These calculated values have been blurred a little, so none is exact.

The approximate HSE prediction for the pair binding energy for neutral defects (energy cost of separating the pair) of a Vac_Ge-B_Si pair in zinc-blende SiGe (alloy with ordered site occupancy) (remark: B_Si–v_Ge(0) can rearrange into a lower defect; B_Si(-1) can rearrange into a lower defect; v_Ge(0) can rearrange into a lower defect) is about 0.35 eV.
With approximate HSE, the (3−/4−) defect level above the top of the valence band for a Li_Al-Li_Al pair in 2H-AlN (remark: Li_Al–Li_Al(-4) may not be converged; Li_Al–Li_Al can rearrange into a lower defect) is about 2.83 eV.
Entry for As- or P-site Bi at the In0.5Ga0.5As-on-InP(001) interface (incorporated dose: 1.43x10^14 at/cm2): approximate HSE shift of the VBO and CBO (In0.5Ga0.5As − InP) = about 0.0 eV.
Based on approximate HSE, the energy barrier for migration within the (1 0 0) plane for Cu migration by the interstitial mechanism in ZrO2 (P21/c, monoclinic, charge +1) is estimated at about 1.99 eV.
Approximate HSE06 with spin–orbit coupling puts the barrier height for electrons going from InAs0.5Sb0.5 to In0.4375Ga0.5625Sb for InAs1−xSbx (x = 0.5)/InxGa1−xSb (x = 0.4375), strained to In0.4375Ga0.5625Sb (001) at 0.21 eV.
The table lists the approximate r²SCAN highest transition-state energy among solute hops for S-vacancy-assisted migration of S-site N in MoS2 (No. 194, bulk 2H, charge state -1, unpaired electrons: 2) as about 2.40 eV.
The migration energy (Em) for three-dimensional transport for migration of the Pt interstitial in In2O3 (No. 206, bixbyite, charge state +2) (remark: r2SCAN's barrier changed by +0.32 eV from the smaller supercell to the larger, so it may not be converged in the cell's size), according to approximate HSE, is about 0.90 eV.
Question: For Si1−xGex (x = 0.84375)/Si, strained to Si (001), what is the barrier height for electrons going from Si0.15625Ge0.84375 to Si in approximate HSE06 with spin–orbit coupling? Answer: -0.4 eV.
In approximate HSE, the pair binding energy for neutral defects (energy cost of separating the pair) associated with a Vac_In-Mo_In pair in bixbyite In2O3 is about 4.09 eV.
Entry for Li on Be's site next to Li on Be's site in wurtzite BeO (P63mc): approximate HSE donor ionization energy (+/0) = 9.37 eV.
This section concerns a H_i-Ge_Al pair in corundum (Al2O3), whose pair binding energy for Ge_Al^{0} + H_i^{-} → (Ge_Al–H_i)^{-} (energy cost of separating the pair) in approximate HSE is 1.6 eV.
Going by approximate HSE, the energy of segregation to the interface from within In0.5Ga0.5P for Ga- or In-site Ge at the In0.5Ga0.5P-on-GaAs(001) interface (incorporated dose: 1.56x10^14 at/cm2) should be -0.1 eV.
The approximate r²SCAN+rVV10 with HSE06 band edges value of the barrier height for electrons going from InSe to antimonene for antimonene on InSe is 0.6 eV.
For S migration by the interstitial mechanism in SiC (P63mc, 4H, charge 0), approximate r²SCAN gives the upper bound on the 3D migration barrier as about 1.54 eV.
With the approximate r²SCAN (Ansatz, unrelaxed) functional, the electron SBH shift for the gallium dopant replacing silicon at site 1 of atomic plane 4 (coordinated by 4 Si) at the interface between silicon and amorphous Co0.50Si0.50, sample 2 works out to about 0.26 eV.
For the RhTe2/ML ZrSe2 contact, the approximate r²SCAN+rVV10 work of adhesion W_adh for rigid separation is about 0.5 J m-2.
For a system consisting of a Vac_O-Vac_In pair in InGaZnO4 (No. 10, alloy with ordered site occupancy) (remark: the host may rearrange around v_In(0)), the approximate HSE pair binding energy for neutral defects (energy cost of separating the pair) is about 5.01 eV.
Based on approximate HSE, the migration energy (Em) for three-dimensional transport for migration of the O interstitial in GaP (No. 216, zinc-blende, charge state 0) is estimated at 2.88 eV.
